| formula | symmetry | method | largest magnetic moment from the spin density integrated over an atomic sphere [μB] |
|---|---|---|---|
| Li$_4$CrPaO$_6$ | C2 | ML-r²SCAN+U | 2.5 |
| Rb$_2$KPu$_3$O$_{12}$ | R$\bar{3}$m | ML-r²SCAN+U | 1.0 |
| Zr$_4$Hf$_2$Ni$_5$ | P6/mmm | ML-DFT (r2SCAN) | 0.2 |
| Mn3WSe6 | R3 | ML-DFT (r2SCAN) | 4.2 |
| V$_6$CeRh$_5$ | P2/m | ML-DFT (r2SCAN) | 1.1 |
| Cs$_2$VS$_3$ | C2/m | ML-r²SCAN+rVV10 | 0.7 |
| Cu$_2$V$_3$TaS$_8$ | Pmna | ML-DFT (r2SCAN) | 1.6 |
| Fe2Cr4Ge3C3 | C2/c | ML-DFT (r2SCAN) | 2.1 |
| AgNiTe$_3$ | I4/m | ML-DFT (r2SCAN) | 0.5 |
| Ti$_4$CuO$_2$ | Pma2 | ML-DFT (r2SCAN) | 0.4 |
| Ca$_2$MnSb$_2$O$_8$ | C2/c | ML-r²SCAN+U | 4.2 |
| Hf2Fe3Ba | P63/mmc | ML-DFT (r2SCAN) | 2.4 |